| Crystal | Space group | Case | Method | Remark | Result |
|---|---|---|---|---|---|
| SnInZnS<sub>4</sub> | Imma | sulfur vacancy hopping, ion charge: -2, path: the easiest | ML-r2SCAN+rVV10 on a learned potential's paths | - | diffusion barrier 0.95 eV |
| a-ZrO<sub>2</sub>/Ru<sub>3</sub>Ti interface | - | - | ML-r2SCAN | a learned potential made the glass | work of adhesion W<sub>ad</sub> for rigid separation 2.86 J m-2 |